Estimates, from a fitted model

Columns: ML-estimated bulk modulus B [GPa]; ML-estimated volume per atom [Å³]
RbTaMn₂O₅, 101 13.81
Al₀.₈₅Cu₀.₁₅As, 74 21.2
Cs₂SrH₄, 13.1 25.7
Ca₀.₉Mg₀.₉₈₇Mn₀.₀₀₂Fe₀.₀₁C₂O₆.₁₀₁, 98 10.50
Ca₂MoO₄, 133 12.75
K₀.₈Li₀.₂Ta₅O₁₃ (Pbcm), 165 13.21
Ba2ZnCr2NiF14, 60 13.07
InRh₄Te, 163 16.18
Zn₀.₉₇Mg₀.₀₃Te, 49.7 28.2
K0.4Cs0.6BiSCl2O4, 21.0 21.3
Bi₁.₆Ta₀.₄Ga₄O₉, 103 12.61
BaP, 37.3 33.2
Cs2HfFeF8, 45.0 17.36
Ca₂MgMoO₆, 140 11.52
Cu₆Mo₃Se₇, 63 18.17
K₂P₃O₇, 24.4 15.90